All values below are estimates from a machine-learned model of what the named method would give, not calculations or measurements. Some random noise has been added.

Density functional theory with ML-predicted r²SCAN puts the segregation energy per atom (most stable interface position minus a position inside the semiconductor) for an interface between ZrGe$_2$ and Si(001) containing P occupying one Si site (remark: an idealized interface) at -0.7 eV.
Within ML-predicted r²SCAN, the relaxed work of adhesion for Al(001) deposited over C at 1/2 monolayer coverage on ReB$_2$(10-10) (remark: not checked against measurements) comes to about 2.9 J m-2.
Checked the ML-predicted HSE06 binding energy Eb for neutral pair from neutral constituents (energy cost of separating the pair) for Cd substituting for Si neighboring Au substituting for Hf in hafnium silicate (I4₁/amd, tetragonal) and got about 1.1 eV.
For the interface between Al(001) and ReB$_2$(10-10) containing O at an areal density of 9.3 nm^-2 (remark: this method has passed no lab check, and failed one on pairs that react), the ML-predicted r²SCAN+rVV10 work of separation (relaxed separated slabs minus the joined interface, per unit area, with the impurity on its preferred side) is 2.28 J m-2.
We report the ML-predicted r²SCAN segregation energy (final minus initial energy as the dopant leaves the semiconductor interior for the best interface site) for AuGa (relaxed from COD 9008926) on Ge(110) with the N_i defect at the interface (remark: an idealized interface) as about -2.9 eV.
The table lists the ML-predicted HSE06 binding energy (positive if they attract) (between neutral defects) for an O interstitial defect adjacent to O at the Si position in zinc-blende Si0.5Ge0.5 (F-43m, chemically ordered alloy) as 1.6 eV.
